Note: every value here is a machine-learned estimate of the named method's result; none was calculated or measured. Some random noise has been added.

The predicted interstitial detachment energy (cost of moving the added interstitial far from the cluster, all species neutral) for a single Cl interstitial added to a dopant-vacancy complex of composition SnV in diamond cubic silicon, using ML-estimated HSE06, is 2.8 eV.
The predicted binding energy (neutral pair from neutral constituents, isolated defects minus complex) for the Hf–C complex (Hf_i–C_O) in zircon-type ZrSiO4, using ML-estimated HSE06, is about 6.4 eV.
Note on the Sb(0001)/S-terminated Ti2SC(0001) (211 MAX structure) interface with Cl at a dose of 3.8e14 cm^-2 (remark: not checked against measurements): work of separation (relaxed, with the impurity staying on whichever surface gives the lower energy) with ML-estimated r2SCAN is 0.02 J m-2.
Within the ML-estimated r2SCAN approximation, the segregation energy for the PdGe/Si(111) interface with an interstitial Cl atom (remark: an idealized interface) takes the value -3.05 eV.
